Estimates, from a fitted model

Table. ML-estimated average volume per atom [Å³/atom].
BaO₃ = 15.58
Li3FeCo2As4H2O17 (space group P21/c) = 10.94
KSn₂V₃O₁₂ = 15.03
In₂GeS = 26.7
LuAg(MoO₄)₂ = 13.13
BaAsF₅ = 16.58
PdPH₅NO₄F (space group Pnma) = 9.85
RbC₃O₃S₇ = 20.6
H₂Cl₂O₅F₄ = 13.43
FeRhF₆ (space group R3̄) = 12.27
KNa2CoO3 = 15.18
Ti₀.₉₁Nb₀.₀₉C = 10.57
Mn2V3S5O18 = 12.71
KGe₈ = 22.7
Ba₃Ir₂RuF₁₈ = 14.61
Cs₂Ca₂Se₃O₁₂ = 17.74